# Properties predicted by machine learning for known or invented materials (not calculations)

We ran ML-r2SCAN+rVV10 with HSE06 band edges on the I4/mmm strontium orthotitanate (001)/C2/m indium germanate (111) interface and found that its valence band offset ΔE_v (positive if lower in the substrate) is 1.11 eV.
When the P-3m1 BaMg₂As₂(0001)/F-43m aluminum phosphide (110) interface is calculated with ML-r2SCAN+rVV10 with HSE06 band edges, the valence band offset ΔE_v (positive if lower in the substrate) is 0.54 eV.
We ran ML-r2SCAN+rVV10 with HSE06 band edges on P2/c ZnWO4(010) on I41/amd ScPO4(100) and found that its valence band offset ΔE_v (positive if lower in the substrate) is 0.40 eV.
When 4H SiC(11-20) on I4/mmm Ba2SnO4(001) is calculated with ML-r2SCAN+rVV10 with HSE06 band edges, the valence band offset ΔE_v (positive if lower in the substrate) is 2.99 eV.
We ran ML-r2SCAN+rVV10 with HSE06 band edges on the Pnma LaAsTe(100)/Cmce Bi₂TeO₆(110) interface and found that its valence band offset ΔE_v (positive if lower in the substrate) is 2.69 eV.
When the R3m molybdenum disulfide (0001)/P-4m2 InGaP₂(100) [zincblende (110)] interface is calculated with ML-r2SCAN+rVV10 with HSE06 band edges, the valence band offset ΔE_v (positive if lower in the substrate) is -0.17 eV.
We ran ML-r2SCAN+rVV10 with HSE06 band edges on Pmc21 AlGaN2(100) [wurtzite (11-20)] on Pnma Sn2S3(001) and found that its valence band offset ΔE_v (positive if lower in the substrate) is -1.44 eV.
We ran ML-r2SCAN+rVV10 with HSE06 band edges on the P4/nmm lead chlorofluoride (001)/R-3m MgAl₂Se₄(0001) interface and found that its valence band offset ΔE_v (positive if lower in the substrate) is -2.77 eV.